Surrogate-model predictions

According to ML-predicted r²SCAN+rVV10, the K2O (110) (Fm-3m)/PrScO3 (100) (Pnma) interface has a work of interfacial separation of 1 J m-2.

According to ML-predicted r²SCAN+rVV10, Cd (0001) on Si3N4 (0001) (α-silicon nitride structure) (remark: this method failed its lab check) has a work of separation (WoS) of 0.7 J m-2.

At the ML-predicted r²SCAN+rVV10 level, the ZrTe (10-10) (P-6m2)/PtSb (10-11) (P63/mmc) interface shows a work of interfacial separation of 1 J m-2.

According to ML-predicted r²SCAN+rVV10, the AlF3 (11-20) (R-3c)/AlAs (110) (F-43m) interface has a work of interfacial separation of 0.8 J m-2.

According to ML-predicted r²SCAN+rVV10, the RuO2 (110) (P42/mnm)/Lu (0001) (P63/mmc) interface has a work of interfacial separation of 5.8 J m-2.

According to ML-predicted r²SCAN+rVV10, I4/mmm ZrH2(101) on Fm-3m CaO(100) (remark: this method failed a lab check: work of separation) has a work of interfacial separation of 0.6 J m-2.

According to ML-predicted r²SCAN+rVV10, I4/mcm Ta2B(101) on P63/mmc Ta2AlC(0001) has a work of interfacial separation of 5 J m-2.

According to ML-predicted r²SCAN+rVV10, Fd-3m SrPd2(110) on Pnma CaTiO3(001) (remark: this method failed a lab check: work of separation) has a work of interfacial separation of 1.3 J m-2.

At the ML-predicted r²SCAN+rVV10 level, the Mo3Ga (100) (Pm-3n)/Ni2Si (001) (Pnma) interface shows a work of interfacial separation of 4.7 J m-2.

At the ML-predicted r²SCAN+rVV10 level, Fm-3m Au(100) on C2/c Pd5B2(100) shows a work of interfacial separation of 2.7 J m-2.

At the ML-predicted r²SCAN+rVV10 level, the NdN (100) (Fm-3m)/AlN (10-10) (P63mc) interface shows a work of interfacial separation of 1.4 J m-2.

According to ML-predicted r²SCAN+rVV10, the CoF2 (110) (P42/mnm)/CuInO2 (01-12) (R-3m) interface has a work of interfacial separation of 0.8 J m-2.

According to ML-predicted r²SCAN+rVV10, the Ir (110) (Fm-3m)/La2O2Te (102) (I4/mmm) interface (remark: this method failed a lab check: work of separation) has a work of interfacial separation of 1.6 J m-2.

According to ML-predicted r²SCAN+rVV10, the YbIn (110) (Pm-3m)/HfSi (110) (Pnma) interface has a work of interfacial separation of 2.1 J m-2.

According to ML-predicted r²SCAN+rVV10, the ScPt3 (111) (Pm-3m)/WC (10-10) (P-6m2) interface has a work of interfacial separation of 4 J m-2.

At the ML-predicted r²SCAN+rVV10 level, the Ge (100) (Fd-3m)/AgBr (110) (Fm-3m) interface shows a work of interfacial separation of 1.2 J m-2.